Output of a DFT surrogate for known or invented materials (not calculations)

| Crystal | Theory | Remark | Work of separation W$_{sep}$ [J m⁻²] |
|---|---|---|---|
| P6/mmm VB2(10-11) on Pnma Co2Si(100) | ML-r2SCAN+rVV10 | this method failed a lab check | 4.45 |
| Fm-3m LiH(100) on I-42d CuGaS2(110) | ML-r2SCAN+rVV10 | this method failed a lab check | 0.60 |
| F$\bar{4}$3m NbFeSb(110) covered by Pnma NiSi(111) | ML-r2SCAN+rVV10 | this method failed a lab check | 3.34 |
| Fm$\bar{3}$m ZrO$_2$(111) covered by Pm$\bar{3}$m ScAl$_3$(111) | ML-r2SCAN+rVV10 | this method failed a lab check | 1.17 |
| I$\bar{4}$2d CuGaSe$_2$(101) covered by Pnma SrHfO$_3$(001), fit 2 | ML-r2SCAN+rVV10 | this method failed a lab check | 0.93 |
| P6$_3$/mmc LiNbO$_2$(0001) covered by Fm$\bar{3}$m LaMg$_3$(100) | ML-r2SCAN+rVV10 | this method failed a lab check | 0.96 |
| Fm$\bar{3}$m ThN(100) covered by P$\bar{6}$m2 MoP(10$\bar{1}$0) | ML-r2SCAN+rVV10 | this method failed a lab check | 2.78 |
| P6$_3$/mmc TlInS$_2$(10$\bar{1}$0) covered by Pm$\bar{3}$n V$_3$Sn(110), fit 2 | ML-r2SCAN+rVV10 | this method failed a lab check | 2.98 |
| P63/mmc Ho(0001) on Fm-3m PbTe(111), fit 2 | ML-r2SCAN+rVV10 | this method failed a lab check | 1.99 |
| Pnma BaCl$_2$(001) covered by Pnnm NiSb$_2$(101) | ML-r2SCAN+rVV10 | this method failed a lab check | 0.35 |
| P6$_3$/mmc Ta$_2$GaC(0001) covered by Fm$\bar{3}$m KCl(100) | ML-r2SCAN+rVV10 | this method failed a lab check | 0.73 |
| P4/nmm PrOBr(001) covered by P6$_3$/mmc TaS$_2$(0001) | ML-r2SCAN+rVV10 | this method failed a lab check | 0.24 |